Estimated by a model fitted to DFT

Q: What does ML-predicted r²SCAN+rVV10 give for hexagonal MoP(10-11) on top of orthorhombic ZrSi2(021)?
A: The work of separation is 3.02 J/m2.

Task: estimate the ML-predicted r²SCAN+rVV10 result for P-3m1 Pr2O3(0001) on Pmc21 ScAlN2(010) [wurtzite (10-10)].
Answer: work of separation 1.77 J/m2

Q: What does ML-predicted r²SCAN+rVV10 give for cubic CuCl(100) on top of tetragonal CaMoO4(001)?
A: The work of separation is 0.62 J/m2.

Task: estimate the ML-predicted r²SCAN+rVV10 result for P6/mmm NbAu2(11-20) on Pa-3 CoS2(100).
Answer: work of separation 2.26 J/m2